These calculated values have been blurred a little, so none is exact.

Our approximate HSE06 hybrid DFT estimate of the binding energy E_b (positive if bound) for Fermi energy at mid-gap for the scandium–scandium complex (Sc_Al–Sc_Al) in Al1 N1 is -0.2 eV.
Approximate HSE06 hybrid DFT | B on Si's site next to interstitial Fe in diamond cubic Si (Fd-3m) | binding energy E_b (positive if bound) for Fermi energy at the valence band edge | about 1.01 eV
Note on a vacancy of O next to interstitial H in cubic Y2O3 (Ia-3): binding energy E_b (positive if bound) for v_O⁰ + H_i⁻ -> (v_O-H_i)⁻ with approximate HSE06 hybrid DFT is 0.18 eV.
The predicted binding energy E_b (positive if bound) for B_Ga⁰ + v_As³⁺ -> (B_Ga-v_As)³⁺ for the boron–vacancy complex (B_Ga–v_As) in As1 Ga1 (remark: B_Ga–v_As can rearrange into a lower defect; v_As can rearrange into a lower defect), using approximate HSE06 hybrid DFT, is about -0.06 eV.
